Machine-learning estimates, not calculations

Compound	Case	Functional	Remark	(1-/2-) charge transition level above the VBM [eV]
ferroelectric orthorhombic hafnium oxide	Be(Hf)-V(Hf) complex	ML-estimated HSE	shallow levels aren't counted	1.74